Surrogate-model predictions

{"compound": "zinc-blende InP", "space_group": "F-43m", "system": "Ga on P's site next to interstitial vanadium (V, which isn't a vacancy)", "method": "estimated DFT-HSE06", "binding energy Eb (Ga_{P}⁰ + vanadiumᵢ¹⁺ -> (Ga_{P}-vanadiumᵢ)¹⁺, energy cost of separating the pair) [eV]": 1.79}
{"compound": "Si", "system": "substitutional Sb atom paired with a substitutional Ti atom", "method": "estimated DFT-HSE06", "binding energy Eb (Sb_{Si}¹⁺ + Ti_{Si}⁰ -> (Sb_{Si}-Ti_{Si})¹⁺, energy cost of separating the pair) [eV]": 0.18}
{"compound": "4H-SiC", "system": "Cl interstitial paired with the Cr interstitial", "method": "surrogate DFT-HSE06", "binding energy Eb (EF at midgap, energy cost of separating the pair) [eV]": 0.4}
{"compound": "2H-WSe₂", "system": "Na substitutional on W paired with a Ta substitutional on W", "method": "ML-estimated DFT-HSE06", "binding energy Eb (Na_{W}²⁻ + Ta_{W}¹⁻ -> (Na_{W}-Ta_{W})³⁻, energy cost of separating the pair) [eV]": -0.55}
{"compound": "monoclinic ZrO₂", "space_group": "P2₁/c, monoclinic", "system": "Li substitutional on Zr paired with a Nb substitutional on Zr", "method": "ML-DFT-HSE06", "binding energy Eb (Fermi level at the host's own trapped hole's level, energy cost of separating the pair) [eV]": 0.06}
{"compound": "zinc-blende GaSb", "space_group": "F-43m", "system": "Li on Ga's site next to interstitial Be", "method": "estimated DFT-HSE06", "binding energy Eb (neutral defects, energy cost of separating the pair) [eV]": 2.17}
{"compound": "InGaZnO₄", "space_group": "P2/m, monoclinic", "system": "Fe substitutional on Ga paired with a Sn substitutional on Zn, ordered alloy", "method": "ML-estimated DFT-HSE06", "binding energy Eb (Fe_{Ga}⁰ + Sn_{Zn}²⁺ -> (Fe_{Ga}-Sn_{Zn})²⁺, energy cost of separating the pair) [eV]": 0.04}
{"compound": "wurtzite AlN", "space_group": "P63mc", "system": "Hf on Al's site next to Se on N's site", "method": "estimated DFT-HSE06", "binding energy Eb (Hf_{Al}⁰ + Se_{N}⁰ -> (Hf_{Al}-Se_{N})⁰, energy cost of separating the pair) [eV]": 1.25}
{"compound": "HfZrO₄", "space_group": "Pc, monoclinic", "system": "As substitutional on Zr paired with a Te substitutional on O, ordered alloy", "method": "ML-predicted DFT-HSE06", "binding energy Eb (neutral defects, energy cost of separating the pair) [eV]": 1.19}
{"compound": "α-quartz GeO₂", "space_group": "P3₁21, trigonal", "system": "Li substitutional on Ge paired with a Lu substitutional on Ge", "method": "estimated DFT-HSE06", "binding energy Eb (Li_{Ge}¹⁻ + Lu_{Ge}¹⁻ -> (Li_{Ge}-Lu_{Ge})²⁻, energy cost of separating the pair) [eV]": 0.94}
{"compound": "β-Ga₂O₃", "space_group": "C2/m, monoclinic", "system": "Cl interstitial paired with the Cr interstitial", "method": "ML-estimated DFT-HSE06", "binding energy Eb (neutral defects, energy cost of separating the pair) [eV]": 1.11}
{"compound": "alpha-quartz SiO2", "space_group": "P3221", "system": "Al on Si's site next to N on O's site", "method": "ML-predicted DFT-HSE06", "binding energy Eb (neutral defects, energy cost of separating the pair) [eV]": 1.55}
{"compound": "cubic Y₂O₃", "system": "As substitutional on Y paired with an O vacancy defect", "method": "ML-estimated DFT-HSE06", "binding energy Eb (As_{Y}⁰ + Vac_{O}¹⁺ -> (As_{Y}-Vac_{O})¹⁺, energy cost of separating the pair) [eV]": 1.1}
{"compound": "theta-Al2O3", "space_group": "C2/m", "system": "interstitial Cl next to interstitial Mn", "method": "estimated DFT-HSE06", "binding energy Eb (EF at midgap, energy cost of separating the pair) [eV]": 0.92}
{"compound": "bixbyite In2O3", "space_group": "Ia-3", "system": "Al on In's site next to Ca on In's site", "method": "ML-predicted DFT-HSE06", "binding energy Eb (EF at the CBM, energy cost of separating the pair) [eV]": 0.06}
{"compound": "wurtzite GaN", "space_group": "P63mc", "system": "Re on Ga's site next to interstitial Be", "method": "estimated DFT-HSE06", "binding energy Eb (Re_{Ga}⁰ + Beᵢ²⁺ -> (Re_{Ga}-Beᵢ)²⁺, energy cost of separating the pair) [eV]": 0.52}